Properties predicted by machine learning (not simulated directly)

A missing sulfur atom (VS) in BaSr(CS3)2 [P321, #150] was studied in ML-DFT-HSE06 (remark: further charges may be stable), where its (+/0) charge transition level above the VBM equals 0.9 eV.
Within ML-DD-RSH-CAM, a missing tellurium atom (VTe) in K2MgSiTe4 [I-42m, #121] (remark: further charges may be stable) is found to have a (+/0) charge transition level above the VBM of 1.0 eV.